Output of a DFT surrogate for possibly hypothetical materials (not simulated directly)

We ran an ML model of a learned potential on amorphous Ge-La-O-N (cation ratio Ge:La = 88:12, N/(N+O) = 0.27) and found that its density is 4.2 g/cm³.

When amorphous Si-Al-Ta-O-N (cation ratio Si:Al:Ta = 81:16:3, N/(N+O) = 0.24) is calculated with an ML model of a learned potential, the density is 2.7 g/cm³.